Please note that all values here are machine-learned estimates of the indicated method's results, not actual calculations or measurements. Some random noise has been added.

[ML-predicted r²SCAN] The relaxed film-substrate work of separation for the Ir(111)/α-silicon nitride-type Si₃N₄(0001) junction incorporating 1.3e15 fluorine atoms per square centimetre (remark: not checked against measurements) is 0.4 J m-2.
What does ML-predicted r2SCAN+rVV10 give for the separation energy per unit area (after relaxation, impurity kept on the side that minimizes the energy) of RhSi(110) covered first with 7.0e14 atoms/cm² of chlorine and then with Pb(001) (remark: this method has passed no lab check, and failed one on pairs that react)? 0.54 J m-2.
When Al(111) deposited over 11.1 oxygen atoms per square nanometre on tetragonal zirconia-type HfO₂(101) (remark: this method failed a lab check: a work of adhesion's change between two substrates) is treated with ML-predicted r2SCAN+rVV10, the work of adhesion (energy per area to part the interface into relaxed surfaces, leaving the impurity where the energy is lower) is 1.9 J m-2.
Note on a complex of one vacancy and one Te and one Be on adjoining lattice sites in diamond cubic Si (Fd-3m) (remark: all defects neutral): total vacancy-dopant binding energy with ML-predicted HSE06 is 4.5 eV.
The ML-predicted HSE06 prediction for the stepwise interstitial binding energy of a single manganese interstitial trapped by a complex of one vacancy and one Ga on adjoining lattice sites in diamond cubic Si (Fd-3m) (remark: all defects neutral) is 3.05 eV.
With ML-predicted HSE06, the interstitial binding energy (relative to the existing neutral cluster and a distant neutral interstitial, positive if bound) for the complex formed when an interstitial platinum atom joins a vacancy with three Te on neighbouring lattice sites in diamond-cubic Ge is 1.7 eV.
The ML-predicted r²SCAN functional places the interface segregation energy (lowest-energy interface site minus semiconductor bulk site) for a substitutional phosphorus atom at the interface between Pd₂Si and Ge(111) (remark: an idealized interface) at -1.39 eV.
Q: What is the ML-predicted r²SCAN work of separation after relaxation for the Pd(111)/MoO₂(100) interface with fluorine at 3/4 monolayer coverage (remark: not checked against measurements)? A: 0.0 J m-2.
The short answer is that the ML-predicted HSE06 E_bind (neutral defects, energy cost of separating the pair) for the W_i-Cu_i complex in cubic yttrium oxide (Ia-3) is about 0.7 eV.
Question: For the complex formed by a vanadium interstitial and an oxygen interstitial in β-trisilicon tetranitride, what is the pairing energy for neutral defects (isolated defects minus complex) in ML-predicted HSE06? Answer: 5.6 eV.
ML-predicted r²SCAN puts the dopant segregation energy for the Ni₃Sb (relaxed from COD 1537947)/Si(100) interface with the Ru_i defect (remark: an idealized interface) at -1.99 eV.
The solute segregation energy (energy with the dopant at its preferred interface site less that with it in the semiconductor) obtained with ML-predicted r²SCAN for an interstitial platinum atom placed at the Gd₃Si₅ (AlB2 type with ordered vacancies)-on-Ge(111) interface (remark: an idealized interface) is about -4.55 eV.
